Estimates, from a fitted model

Columns: ML-estimated Debye temperature [kelvins]; ML-estimated heat conductivity [W/(m K)]; ML-estimated bulk modulus B [GPa]; ML-estimated volume per atom [Å³/atom]; ML-estimated formation enthalpy per atom [eV/atom]
Pr-Ga-Rh compound PrGa₂Rh₃ | 384 22 152 17.01 -0.80
Si₃PtO₈ | 459 9 63 12.27 -2.41
DySe (dysprosium monoselenide) | 217 21 84 23.2 -2.08
PdBr | 158 8 32.1 22.7 -0.36
chromium molybdenum boride Cr₀.₅₆Mo₀.₄₄B₂ | 826 36 256 8.13 -0.40
Ca-V-Ni compound CaV₉Ni₂ | 401 11 151 14.51 -0.06
WO₂.₇₉F₀.₂₁ (Pm-3m) | 382 5.2 142 13.54 -2.22
calcium strontium nickel phosphide Ca₀.₀₉Sr₀.₉₁Ni₃P | 316 16 106 15.10 -0.61
Be-Co compound Be₀.₆₉Co₀.₃₁ | 740 53 159 8.49 -0.27
H₄Rh | 384 20 63 6.96 0.08
calcium aluminum nitride Ca₂Al₃N | 488 16 72 19.07 -0.60
Ta-Ti compound TaTi₂ | 196 13 124 17.63 -0.02
Ta-Pt compound Ta₀.₆Pt₁.₄ | 278 15 256 15.75 -0.71
Zn₀.₅₅Ga₀.₄₅P₀.₉S₀.₁ | 389 6.7 81 19.45 -0.49
BaSnGe | 223 3.1 37.3 31.2 -0.59
Ca-Y-Pt-Mg compound Ca₀.₉Y₀.₁PtMg | 242 37 70 21.8 -0.78
GaSiPd₅ | 331 37 170 14.54 -0.61
Zn4O | 265 15 75 14.68 -0.51
Hf-Pt-Al compound HfPt₂Al | 231 17 201 16.39 -1.14
NdAlGe₂Se₅S₂ | 224 0.68 36.2 25.1 -0.98
niobium oxide Nb₃O₂ | 479 26 241 13.31 -1.75
Pd₅SbP | 225 17 156 15.53 -0.52
VGe2Pd | 341 9 141 15.03 -0.34
SmCoIn5 | 248 45 74 22.3 -0.33
rubidium indium aluminum sulfide RbIn₂Al₃S₈ | 245 1.1 28.1 24.7 -1.21
Ge0.86Cu0.14 | 312 23 73 19.43 0.05
europium silver selenide Eu₃Ag₂Se₂ | 183 1.0 43.0 27.6 -1.32
K-Sr-Bi compound KSrBi | 169 1.3 23.6 40.6 -0.81
tungsten magnesium carbide W₂MgC | 355 26 220 13.29 -0.08
EuGe₂Ga₉ (P6/mmm) | 243 12 60 19.70 -0.25
Cr-Fe compound Cr₀.₉₃Fe₀.₀₇ | 605 17 177 11.95 0.09
Mg₆As₇Pd₁₆ | 211 10 121 15.75 -0.62